Surrogate-model predictions

α-Al2O3 (R-3c), In at an Al site paired with a Sc_Al substitution by ML-estimated HSE06 => defect-pair binding energy for In_Al(0) + Sc_Al(+1) → In_Al–Sc_Al(+1) 0.16 eV
monoclinic ZrO2, F-on-O substitution in the first coordination shell of the P_Zr substitutional defect by ML-HSE06 => binding energy in the neutral charge state 1.75 eV
SiGe, ordered as zinc blende (the real alloy is random), Al on Ge's site next to S on Si's site by ML-predicted HSE06 => binding energy for Al_Ge(-1) + S_Si(+1) → Al_Ge–S_Si(0) 0.9 eV
wurtzite AlN, complex of an extra, interstitial Cr atom and a H interstitial by ML-HSE06 => binding energy for E_F pinned at the conduction band's bottom 0.4 eV
rock-salt MgO, extra K atom between lattice sites paired with the C_Mg substitutional defect at nearest-neighbour distance by estimated HSE06 => complex binding energy for total charge -1 1.95 eV
ZB GaAs, C in place of one As atom next to substitutional P on the Ga sublattice by ML-predicted HSE06 => binding energy (positive if they attract) (C_As(-1) + P_Ga(+2) → C_As–P_Ga(+1)) 0.71 eV
HfZrO4 (Pc), In substituting for Hf and substitutional As on the Hf site on neighbouring sites, an ordered alloy by estimated HSE06 => energy released by the reaction As_Hf(-1) + In_Hf(-1) → As_Hf–In_Hf(-2) 0.04 eV
silicon, P_Si-Fe_i pair by ML-HSE06 => binding energy of the +2 complex -0.47 eV
α-quartz SiO2, O_i interstitial beside yttrium replacing a silicon atom by surrogate HSE06 => charge-neutral pair binding energy 1.9 eV
2H-WSe2 (P63/mmc), interstitial N in the first coordination shell of substitutional F on the Se site by ML-HSE06 => binding energy in the neutral charge state 1.44 eV
zinc-blende GaP, F at a site normally held by P paired with O occupying one P site at nearest-neighbour distance by ML-predicted HSE06 => binding energy (Fermi level at the conduction band's bottom) 0.31 eV
C (Fd-3m), Si_C-Co_i pair by ML-predicted HSE06 => equilibrium binding energy at the valence band's top -0.04 eV
wurtzite GaN, complex of a P atom occupying a Ga site and Si at a Ga site by surrogate HSE06 => complex binding energy for total charge +3 -0.94 eV
In0.5Ga0.5As, with In and Ga in alternate (001) planes (the real alloy is mostly random), nearest-neighbor pair of an Y atom occupying an In site and a Cd_In substitution by ML-HSE06 => binding energy at E_F = the valence band's top -0.01 eV
tungstenite (WS2) (P63/mmc), La_W-N_i pair by estimated HSE06 => charge-conserving binding energy for La_W(0) + N_i(+1) → La_W–N_i(+1) 0.99 eV
B4 ZnO, 1NN complex of a single F interstitial with the Te-on-O substitution by ML-HSE06 => reaction energy gain for Te_O(+2) + F_i(+1) → Te_O–F_i(+3) 1.72 eV